crystal; method; remark; energy of formation ΔEf [eV per atom]
amorphous aluminum-silicon-selenium (41 at.% Al, 23 at.% Si and 36 at.% Se); ML-r²SCAN+rVV10; a learned potential made the glass; -0.5